Calculated results with some random noise added

crystal & space group & case & method & remark & result \\
\hline
baddeleyite-type HfO$_{2}$ & - & N–N defect pair (N$_{i}$–N$_{i}$) & approximate HSE06 & - & (0/1−) charge transition level above the VBM 3.17 eV \\
4H-SiC & P6$_{3}$mc & Ge–O defect pair (Ge$_{Si}$–O$_{C}$) & approximate HSE06 & - & (1+/0) charge transition level above the VBM 2.11 eV \\
beta-Ga$_{2}$O$_{3}$ & C2/m & Fe–Si defect pair (Fe$_{Ga}$–Si$_{Ga}$) & approximate HSE06 & - & (1+/0) charge transition level above the VBM 3.23 eV \\
alpha-Al$_{2}$O$_{3}$ & R-3c & C–Y defect pair (C$_{Al}$–Y$_{Al}$) & approximate HSE06 & the host may rearrange around C_Al–Y_Al(+3) & (3+/2+) charge transition level above the VBM -0.2 eV \\
monoclinic ZrO2 & P21/c & La on Zr's site next to interstitial F & approximate HSE06 & La_Zr–F_i(+1) can rearrange into a lower defect; the host may rearrange around La_Zr–F_i(+1); a lower state of La_Zr–F_i(+1) may be missing; the host may rearrange around La_Zr–F_i(0) & (1+/0) charge transition level above the VBM 0.39 eV \\